compound  symmetry  theory  Debye temp. [K]
Nb₆Fe₇Mg₁₆  #225  ML-r2SCAN  408
U₃Cu₂Bi₃O₅  #139  ML-r2SCAN  239
YHfIr₂  #123  ML-r2SCAN  257
Fe2AgAl3  P4/mmm  ML-r2SCAN  470
Co₂Ge₂SbTe₈  #176  ML-r2SCAN  181
Gd₆H₃GaN₂S₅  #15  ML-r2SCAN+rVV10  343
MgMo6S8  R-3  ML-r2SCAN  274
YScNiRu  P4mm  ML-r2SCAN  356
LaAu2Ga4  Pnma  ML-r2SCAN  251
NiCuP₄O₁₂  #15  ML-r2SCAN+U  482
La₂Pd₉B₆  #191  ML-r2SCAN  349
ScZr₂InB  #123  ML-r2SCAN  465
AgCdGaSe₃  #8  ML-r2SCAN+rVV10  186
V₃Cr  #225  ML-r2SCAN  345
Co8Ge3  C2/m  ML-r2SCAN  421
Ca₂ZrIr₄Si₃  #115  ML-r2SCAN  324
Ba3Zn4Si4  Immm  ML-r2SCAN  319
La₃Al₄Si₄  #71  ML-r2SCAN  320
CaZn₂Sn₂  #12  ML-r2SCAN  246
WPd₄In  #47  ML-r2SCAN  312
LiPt₄Zn₂Al  #166  ML-r2SCAN  242
PdAuGa2  C2/m  ML-r2SCAN  189
Ta₂NbAg₉  #59  ML-r2SCAN  254
Sr₂SiRhO₆  #87  ML-r2SCAN+U  595